Estimates for ideal, clean interfaces

At the estimated r2SCAN+rVV10 level, LiTaO3(11-20) (R3c)/In2Si2O7(010) (C2/m) shows a work of interfacial separation of 1.4 J m⁻². At the estimated r2SCAN+rVV10 level, NbAu2(11-20) (P6/mmm)/ScTe(10-10) (P63/mmc) shows a work of interfacial separation of 1.4 J m⁻². At the estimated r2SCAN+rVV10 level, MgTe2(100) (Pa-3)/ZrO2(001) (P42/nmc) shows a work of interfacial separation of 0.7 J m⁻². At the estimated r2SCAN+rVV10 level, V(110) on Ta2B(101) (CuAl2 structure) (remark: this method has passed no lab check, and failed one on pairs that react) shows a work of separation (WoS) of 5.1 J m⁻². According to estimated r2SCAN+rVV10, Nb5Ge3(110) (I4/mcm)/InNbO4(010) (P2/c) (remark: this method failed a lab check: work of separation) has a work of interfacial separation of 2.6 J m⁻². According to estimated r2SCAN+rVV10, CoB(210) (Pnma)/Ir2Si(100) (Pnma) has a work of interfacial separation of 4.4 J m⁻². At the estimated r2SCAN+rVV10 level, Al(110) (Fm-3m)/Y2C3(100) (I-43d) shows a work of interfacial separation of 1.9 J m⁻². At the estimated r2SCAN+rVV10 level, C(0001) (P63/mmc)/YZn(100) (Pm-3m) shows a work of interfacial separation of 1.4 J m⁻². At the estimated r2SCAN+rVV10 level, LaOBr(001) (P4/nmm)/ScF3(110) (Pm-3m) shows a work of interfacial separation of 0.6 J m⁻². At the estimated r2SCAN+rVV10 level, Bi2Al4O9(100) (Pbam)/Rb2S(110) (Fm-3m) shows a work of interfacial separation of 0.9 J m⁻². According to estimated r2SCAN+rVV10, Pb(001) on Li2O(111) (antifluorite structure) (remark: this method failed a lab check: a work of adhesion's change between two substrates) has a work of separation (WoS) of 0.3 J m⁻². According to estimated r2SCAN+rVV10, Y3Ge4(001) (Cmcm)/CaZn2P2(0001) (P-3m1) (remark: this method failed a lab check: work of separation) has a work of interfacial separation of 1.4 J m⁻².